Machine-learning estimates, not calculations

- Li(110) in contact with rutile-structured OsO₂(110): surrogate r2SCAN+rVV10 (remark: this method has passed no lab check, and failed one on pairs that react) reversible work per unit area to separate the interface into two free surfaces 2.8 J m-2